This document contains no calculations or measurements, only machine-learned estimates of what each named method would give. Some random noise has been added.

If surrogate HSE06 hybrid DFT is used for the silver-fluorine pair (Ag(Ge)–F(Ge)) in zinc blende SiGe (ordered alloy), the resulting binding energy (positive if they attract) (between neutral defects) is 2.0 eV.
Surrogate HSE06 hybrid DFT | Al on Ge's site next to vanadium on Ge's site in zinc-blende SiGe (F-43m, an ordered alloy) | association energy (neutral defects, positive = bound) | 1.2 eV
Turning to Pt on a lattice site paired with Mn on a lattice site in Ge (germanium), the surrogate HSE06 hybrid DFT binding energy of the complex (neutral defects, energy cost of separating the pair) amounts to 0.8 eV.
For the Pt interstitial attached to the vacancy-dopant cluster Al2V in diamond cubic Si, the interstitial binding energy (relative to the existing neutral cluster and a distant neutral interstitial, positive if bound) expected from surrogate HSE06 hybrid DFT is 4.2 eV.
In this work, the binding energy Eb for neutral pair from neutral constituents (positive = bound) for a Sc–Zr defect pair (Sc_i–Zr_i) in zinc-blende Si0.5Ge0.5 (ordered alloy) at the surrogate HSE06 hybrid DFT level is 1.7 eV.
We consider Cr on Si's site next to Ni on Si's site in zinc-blende SiGe (F-43m, an ordered alloy), for which the surrogate HSE06 hybrid DFT binding energy E_b for neutral defects (isolated defects minus complex) is 0.3 eV.
Surrogate HSE06 hybrid DFT predicts the binding energy of the added interstitial for an extra S atom between lattice sites bound to a single As4V defect in diamond cubic Si (remark: all defects neutral) to be about 0.78 eV.
The complex binding energy for neutral defects (positive if bound) that surrogate HSE06 hybrid DFT assigns to the Y_Si–Nb_Si pair in zinc-blende SiGe (F4̄3m, alloy in an ordered configuration) is 1.7 eV.
Going by surrogate HSE06 hybrid DFT, the interstitial trapping energy (energy before capture minus energy after, neutral charge states throughout) for the defect in diamond-cubic Ge (Fd-3m) made by adding interstitial H to a dopant-vacancy complex of composition ZnV should be 2.01 eV.
As for the Zr–Fe complex (Zr_Ge–Fe_i) in zincblende SiGe (an ordered alloy), the E_b for neutral pair from neutral constituents (energy cost of separating the pair) with surrogate HSE06 hybrid DFT comes out at about 1.8 eV.
With surrogate HSE06 hybrid DFT, the E_bind for neutral defects (positive means attraction) for Au on Ge's site next to Te on Ge's site in diamond-cubic Ge (Fd-3m) is 1.7 eV.
For a system consisting of a vacancy decorated with two Ga and one Bi on adjacent substitutional sites in diamond-cubic germanium (Fd3̄m), the surrogate HSE06 hybrid DFT cluster binding energy (isolated neutral vacancy and dopants minus the neutral cluster) is about 2.7 eV.
The surrogate HSE06 hybrid DFT value of the pairing energy (neutral defects, energy released on pairing) for the Cu_{Si}-Al_{i} complex in Si is 3.14 eV.
With the surrogate HSE06 hybrid DFT functional, the pair binding energy (energy released on pairing) for neutral defects for substitutional Nb adjacent to substitutional Na in Si-I works out to about 3.1 eV.
Note on an interstitial Ag atom paired with an interstitial Co atom in zinc-blende SiGe (an ordered alloy): pairing energy for neutral defects (> 0 is attractive) with surrogate HSE06 hybrid DFT is 0.7 eV.
